These calculated values have been blurred a little, so none is exact

Q: What does approximate HSE06 give for a zirconium–oxygen divacancy (V_Zr–V_O) in ordered Hf₀.₅Zr₀.₅O₂ (space group No. 7) (compositionally ordered alloy)?
A: The transition level above valence band (-3/-4) is 4.74 eV.

Task: estimate the approximate HSE06 result for Ga on Ge's site next to Ga on Ge's site in diamond-cubic Ge (space group Fd-3m) (remark: Ga_Ge–Ga_Ge(0) may not be converged).
Answer: binding energy (positive if they attract) (between neutral defects) 0.24 eV

Task: estimate the approximate HSE06 result for the Zn–Mn complex (Zn_Ga–Mn_Ga) in GaN.
Answer: binding energy (positive if they attract) (Mn_Ga(0) + Zn_Ga(-1) → Mn_Ga–Zn_Ga(-1)) 0.5 eV

Task: estimate the approximate HSE06 result for the vacancy–N complex (V_O–N_O) in θ-Al₂O₃.
Answer: binding energy (positive if they attract) (N_O(+1) + v_O(+2) → N_O–v_O(+3)) -0.54 eV

Q: What does approximate HSE06 give for the Si–Ca complex (Si_Al–Ca_La) in rhombohedral LaAlO₃ (space group No. 167)?
A: The transition level above valence band (+1/0) is 0.02 eV.

Q: What does approximate HSE06 give for diffusion of O-site F via O vacancies in polar orthorhombic HfO₂ (charge state +1) (remark: At the highest saddle the closed shell isn't the lowest electronic state; If the spin changes on the way, to 2 unpaired electrons, the barrier in r2SCAN could be as low as 2.42 eV; If the spin changes on the way, to 2 unpaired electrons, the barrier in HSE06 could be as low as 2.57 eV; In r2SCAN, in the smaller cell, this record's own spin lies at only 1.73 eV at the highest saddle of the path with 2 unpaired electrons)?
A: The migration barrier (along [0 0 1]) is 3.32 eV.

Q: What does approximate r2SCAN give for F interstitial migration in ordered zincblende Si₀.₅Ge₀.₅ (charge state +1) (remark: At the lowest form or the saddle a carrier is only weakly bound, and spreads over much of the supercell)?
A: The migration barrier (in all three dimensions) is 0.84 eV.

Task: estimate the approximate HSE06 result for the O–S complex (Oᵢ–S_Si) in Si.
Answer: binding energy (positive if they attract) (S_Si(0) + O_i(0) → S_Si–O_i(0)) 0.67 eV

Q: What does approximate HSE06 give for the Ge–Be complex (Ge_Al–Be_Al) in AlN?
A: The binding energy (positive if they attract) (between neutral defects) is 4.98 eV.

Q: What does approximate HSE06 give for the vacancy–Sn complex (V_O–Sn_Ga) in β-Ga₂O₃ (remark: at or just beyond a band edge in HSE06)?
A: The transition level above valence band (+1/-1) is 3.59 eV.

Task: estimate the approximate HSE06 result for Mg on B's site next to S on N's site in BN (space group F-43m).
Answer: binding energy (positive if they attract) (Fermi level at the conduction band's bottom) 0.02 eV

Task: estimate the approximate HSE06 result for Ca on Y's site next to Ge on Y's site in cubic Y2O3 (space group Ia-3).
Answer: binding energy (positive if they attract) (Fermi level at mid-gap) 0.73 eV

Q: What does approximate HSE06 give for the Na–K complex (Na_Sn–K_Sn) in α-SnO?
A: The binding energy (positive if they attract) (K_Sn(-1) + Na_Sn(-1) → K_Sn–Na_Sn(-2)) is -0.54 eV.

Task: estimate the approximate HSE06 result for the Ge–Ga complex (Ge_In–Ga_In) in c-In₂O₃.
Answer: binding energy (positive if they attract) (between neutral defects) -0.17 eV

Task: estimate the approximate r2SCAN result for Si interstitial migration in anatase TiO₂ (charge state +4).
Answer: migration barrier (in all three dimensions) 1.84 eV